Neural-network predictions for materials that may not exist:

We ran ML-DFT (r2SCAN) on amorphous ZrO₂ with a crystalline PdAg metal gate, interfacial oxygen 2 nm⁻² (remark: a learned potential made the glass) and found that its unrelaxed W_sep is 1.80 J/m².
We ran ML-DFT (r2SCAN) on amorphous ZrO₂ with a Bi₃Cr metal gate (remark: a learned potential made the glass) and found that its unrelaxed W_sep is 0.32 J/m².
When the (0001) surface of SrCuP in P63/mmc is calculated with ML-DFT (r2SCAN), the IP is 1.99 eV.
We ran ML-r²SCAN+rVV10 on an orthorhombic CdBaFr₄Te₄(001) slab in I222, #23 and found that its IP is 3.34 eV.
When a film of Al₃Sc(111) on KMgF₃(110) (cubic perovskite type) is calculated with ML-r²SCAN+rVV10 (remark: this method failed a lab check), the interfacial work of separation is 0.63 J/m².
When amorphous Ge29Ga22Se26Te23 is calculated with ML-r²SCAN+D3 (remark: a learned potential made the glass), the predicted band gap E_g excluding band-tail states is 1.38 eV.
We ran ML-r²SCAN+rVV10 on orthorhombic Sc₃KO₅ in Cmcm, #63 and found that its predicted bandgap is 3.90 eV.
We ran ML-DFT (PBEsol) on Ba2LaCrC3 in P63/mmc and found that its electron-phonon resistivity at 300 K is 87 μΩ·cm.